Surrogate-model predictions

K₂PtCl₆ (110) [Fm-3m] covered by LiPb (11-20) [R-3m] / surrogate r²SCAN+rVV10 (remark: this method failed a lab check: work of separation) / work of separation 0.95 J m⁻²